Estimates for ideal, clean interfaces

film of hexagonal TiSe(10-10) on rhombohedral Zr3O(0001)
functional: ML-r2SCAN+rVV10
work per unit area to separate the interface into two free surfaces: 2.53 J/m2